Estimates, from a fitted model

# ML-estimated band gap [eV]; ML-estimated volume modulus [GPa]; ML-estimated Debye temperature [kelvin]; ML-estimated hardness [GPa]
Na0.02Ag0.98NO3 [Pbca], 3.5 29.0 180 0.67
GdAsSe, 0.8 83 280 3.10
Rb2SnNb2Se11, 1.3 18.9 160 1.38
Zn0.6Mg0.4Ga2O4, 4.7 191 560 12.3
Ba0.75Sr0.25Al2Si3N4O4, 5.0 115 570 12.5
ordered Zn0.5Cd0.5O, 2.7 132 340 4.02
(NH4)2IrI6, 1.3 13.1 140 1.15
SrMg1.8Ca0.2Sb2, 1.2 38.7 270 2.77
Rb1.54Cu0.68Ti7.32O16, 2.4 134 510 8.5
ordered ClCs0.5Rb0.5, 8.1 17.1 160 0.165
Ge0.5Sn0.5S, 1.4 39.6 240 1.01
Zn4P2I3 [Pa-3], 2.5 37.0 200 2.35
Sr2NbBiO6, 2.9 115 360 5.5
Ca2.3Sr0.7VN3, 1.5 87 430 6.2
P0.97As0.03 [Cmce], 0.32 26.7 300 4.39
Sr0.05Te0.6Pb0.95S0.05O0.35 [Fm-3m], 0.72 38.4 160 0.98
Sr3In2(PO4)4, 4.4 77 420 5.2
Fe2TiZnO6, 1.9 185 540 8.3
V2H15N6Br7, 2.1 14.9 220 1.06
CsCrCdS3, 1.8 32.4 200 2.19
Ga0.9Al0.1N0.134Sb0.866, 0.54 66 270 4.24
RbNa9Fe3F19, 3.9 44.3 390 2.29
Sn0.99In0.02Ga0.012Al0.008Te, 0.27 36.1 190 0.61
Ge0.95Al0.05, 0.61 69 340 5.9